Estimates from a network trained on simulations.

| crystal | symmetry | method | maximum phonon gap width Δω$_{max}$ [cm⁻¹] |
|---|---|---|---|
| AlAgTeS | I2$_1$2$_1$2$_1$, #24 | ML-r2SCAN | 64 |
| DySr$_2$ intermetallic | I4$_1$/amd, #141 | ML-r2SCAN | 4 |
| Hf6Ta3Zn10Mo2 | Cmmm | ML-r2SCAN | 0 |
| CuTa2O6 | P1 | ML-r2SCAN | 32 |
| Hf$_2$V$_4$O$_9$ (hafnium vanadium oxide) | P$\bar{3}$c1, #165 | ML-r2SCAN+U | 11 |
| NiScAu$_2$ intermetallic | I2$_1$2$_1$2$_1$, #24 | ML-r2SCAN | 11 |
| SnZnNP | Cc, #9 | ML-r2SCAN | 101 |
| AlP$_3$N$_6$ | Ia$\bar{3}$, #206 | ML-r2SCAN+rVV10 | 45 |